* MoZrO₄ (space group No. 2): ML-r²SCAN (remark: without LO-TO splitting) highest optical phonon frequency at Γ 752 cm^-1
* Ta₃CrSe₆ (space group No. 182): ML-r²SCAN (remark: without LO-TO splitting) highest optical phonon frequency at Γ 285 cm^-1
* WTaCa₂O₆ (space group No. 14): ML-r2SCAN+U (remark: without LO-TO splitting) highest optical phonon frequency at Γ 787 cm^-1
* RuPb₂O₄ (space group No. 135): ML-r2SCANh (remark: without LO-TO splitting) highest optical phonon frequency at Γ 665 cm^-1
* Pd₃YP₂ (space group No. 12): ML-r²SCAN (remark: without LO-TO splitting) highest optical phonon frequency at Γ 375 cm^-1
* Ga₂HfGe (space group No. 139): ML-r²SCAN (remark: without LO-TO splitting) highest optical phonon frequency at Γ 214 cm^-1
* HfPtSr₂O₆ (space group No. 225): ML-r²SCAN (remark: without LO-TO splitting) highest optical phonon frequency at Γ 847 cm^-1
* CsSe₄S₅ (space group No. 1): ML-r²SCAN (remark: without LO-TO splitting) highest optical phonon frequency at Γ 451 cm^-1
* Ti₄Y₂Ba₄O₁₅ (space group No. 146): ML-r²SCAN (remark: without LO-TO splitting) highest optical phonon frequency at Γ 795 cm^-1
* Ag₂CdS₂ (space group No. 164): ML-r²SCAN (remark: without LO-TO splitting) highest optical phonon frequency at Γ 243 cm^-1
* MnBaS₂ (space group No. 63): ML-r2SCAN+rVV10 (remark: without LO-TO splitting) highest optical phonon frequency at Γ 340 cm^-1
* Co₃Ni₂Te₈ (space group No. 164): ML-r²SCAN (remark: without LO-TO splitting) highest optical phonon frequency at Γ 241 cm^-1